ML estimates for known or invented materials (not calculations).

With ML-r²SCAN+rVV10, we obtain for glassy Sb30Ag18P28Ge24 (remark: a learned potential made the glass) a density of 5.90 g/cm³. With ML-DFT-HSE06, we obtain for glassy Sb31Ga15Se54 (remark: a learned potential made the glass) a predicted gap without tail states of 1.86 eV. Calculations on orthorhombic Rb2ScCrMoF12 (#42) with ML-r²SCAN+U and HSE06 yield a static dielectric constant of 7.4. Calculations on monoclinic Sr2AlSbO5 (#14) (at 300 K) with ML-DFT-r2SCAN yield an isotopically pure lattice thermal conductivity of 2.12 W/(m K). Calculations on CuPd(110) on In2O3(110) (bixbyite structure) with ML-r²SCAN+rVV10 with HSE06 band edges yield an electron barrier of 0.21 eV. Calculations on Y2TiB3 (R-3) with ML-DFT-r2SCAN yield a predicted band gap of 0.00 eV. With ML-r²SCAN+rVV10, we obtain for a Li(110) coating on YF3(111) (remark: this method failed a lab check) a work of separation of 0.80 J/m². With ML-DFT-r2SCAN, we obtain for orthorhombic NaIrGe(210) surface (#62) a work function of 3.59 eV. With ML-DFT-r2SCAN, we obtain for tetragonal Sr3Ca2C8F2 (#119) a bulk modulus of 71 GPa. With ML-DFT-r2SCAN, we obtain for La5Rh2In (I4/mcm) a formation energy of -0.61 eV per atom. With ML-DFT-r2SCAN, we obtain for Zr3V2Si3 (P63/mcm) a formation energy of -0.82 eV per atom. Calculations on the PbSnO3/SrHf0.5Ti0.5O3 heterojunction, (001) orientation, at the in-plane lattice constant of Y0.5Bi0.5ScO3 with an ML model of a dielectric-dependent hybrid + SOC (remark: this method failed a lab check) yield an electron barrier from the first layer into the second of 0.81 eV.